Estimated by a model fitted to DFT

Compound & Symmetry & System & Method & Remark & Result \\
\hline
BN & F-43m & complex of Ca replacing a B atom and Ga on the B site & surrogate HSE06 & shallow levels aren't counted & distance of the +1/0 level below the conduction band 5.1 eV \\
TiO2 & - & As_O-V_O pair carrying total charge -1, rutile & ML-HSE06 & - & migration enthalpy 2.64 eV \\